ML-r2SCAN gives orthorhombic Pt3Ru3Th2Sr (space group Amm2, No. 38) a lowest plasma frequency of 2.30 eV.